| Crystal | Functional | Remark | Young's modulus [GPa] |
|---|---|---|---|
| amorphous Zr29Ta45Ca9Ti17 | ML-r2SCAN meta-GGA | a learned potential made the glass; the modulus is about 15% above a fully relaxed glass's | 72 |
| a-S24Ta13Te53Se10 | ML-r2SCAN+rVV10 | a learned potential made the glass | 21.8 |
| a-As48P14Se38 | ML-r2SCAN+rVV10 | a learned potential made the glass | 19.3 |
| amorphous Ca62Al35Si3 oxynitride with 32% N | ML-r2SCAN+rVV10 | a learned potential made the glass | 96 |
| a-Ti0.75W0.15Zr0.1O1.143N0.671 | ML-r2SCAN+rVV10 | a learned potential made the glass | 145 |
| amorphous Si81Zr13P6 oxynitride with 23% N | ML-r2SCAN+rVV10 | a learned potential made the glass | 99 |
| amorphous 71HfO2–21.5SiO2–7.5Al2O3 (mol%) | ML-r2SCAN+rVV10 | a learned potential made the glass | 130 |
| amorphous Ta71B12Nb17 | ML-r2SCAN meta-GGA | a learned potential made the glass; the modulus is about 15% above a fully relaxed glass's | 155 |